Properties predicted by machine learning for materials that may not exist (not calculations)

According to ML-r2SCAN+rVV10, Pt(001) on TaB(111) (CrB structure) (remark: this method failed a lab check) has an interfacial work of separation of 5.23 J/m^2.
According to ML-DFT-r2SCAN, CsAlH4 (Pnma) has a static ε_r of 6.21.
According to ML-r2SCAN+rVV10, Mg5SeS4 (P4/mbm) has a G of 57 GPa.
At the ML-DFT-r2SCAN level, a neutral vacancy on the Cr sublattice in CrAu14Sb (Amm2) (Cr-rich) shows an energy of formation of 0.42 eV.
According to ML-r2SCAN+rVV10, amorphous germanium-antimony-tellurium (17 at.% Ge, 47 at.% Sb and 36 at.% Te) (remark: a learned potential made the glass) has a modulus of elasticity in tension of 27.5 GPa.
At the ML-r2SCAN+U+rVV10 level, MnPtCl6 (C2) shows a predicted VBM–CBM gap of 1.71 eV.
According to ML-DFT-r2SCAN, MnV16Co2NiIr2 (P-1) has a predicted VBM–CBM gap of 0.00 eV.
At the ML-HSEsol level, Y2SeS2 (Pnma) shows a static ε_r of 16.8.
At the ML-DFT-r2SCAN level, the (001) facet of ThRh5As2 (Immm) shows a r²SCAN ΔE_ads(F) of -1.67 eV.
At the ML-r2SCAN+rVV10 level, a tetragonal SnO2 (100)/orthorhombic AuSn4 (001) junction (remark: this method failed a lab check) shows an interfacial work of separation of 0.89 J/m^2.
According to ML-DFT-r2SCAN, amorphous SiO2/HfO2 with an oxide layer of Bi (remark: a learned potential made the glass; this method failed a lab check; the HfO2 is largely crystalline) has a shift in threshold voltage of -0.719 V.
According to ML-r2SCAN+rVV10, a hexagonal Ti2InN (10-10)/3C-Ag (110) junction (remark: this method failed a lab check) has an interfacial work of separation of 1.65 J/m^2.
At the ML-DD-r2SCANH with r2SCAN's spin-orbit coupling level, Hf2B2O7 (Pnma) shows a predicted VBM–CBM gap of 7.44 eV.
According to ML-r2SCAN+rVV10 with HSE06 band edges, monoclinic TaSb2 (001) on a monoclinic CuNbO3 (110) substrate (remark: this method failed a lab check) has a Schottky barrier to the conduction band of 0.41 eV.
According to ML-DFT-HSE06, the (001) surface of SrSO3 (P21/m) (from the bulk band edges) has an ionization energy of 6.58 eV.
According to ML-DD-RSH-CAM, P on Si's site in Cu2SiS3 (Cc) (remark: further charges may be stable) has an acceptor ionization energy (0/−1) of 1.46 eV.
At the ML-DFT-r2SCAN level, a dilute Sr dopant in Ti (P63/mmc) shows a dissolution energy from the elemental solute of 3.34 eV.
At the ML-r2SCAN+D3 level, amorphous gallium-germanium-tellurium (6 at.% Ga, 19 at.% Ge and 75 at.% Te) (remark: a learned potential made the glass) shows an energy of formation of 0.02 eV atom⁻¹.
According to ML-DFT-r2SCAN, a-Sn26Zn5.3Ge3.9O64.9 (remark: a learned potential made the glass) has a static relative permittivity of 14.2.
At the ML-HSE06 + spin-orbit coupling level, InSb0.125As0.875/Ga0.9375In0.0625Sb, (110) orientation, at the in-plane lattice constant of AlSb (remark: this method failed a lab check) shows a conduction band offset (second layer relative to the first layer) of 0.79 eV.
According to ML-r2SCANh, Ca3SnS (Pm-3m) has a heat of formation of -1.39 eV atom⁻¹.
According to ML-r2SCAN+U, Mg4Ga3Mo7O22 (P321) has a G of 76 GPa.
At the ML-r2SCAN+rVV10 level, AgScCl4 (Cmmm) shows a direction-averaged phonon thermal conductivity of the isotopically pure crystal at room temperature from the Boltzmann transport equation with r2SCAN of 1.15 W/m·K.
According to ML-DFT-HSE06, Hf12H8O2 (P21/c) has a predicted VBM–CBM gap of 0.00 eV.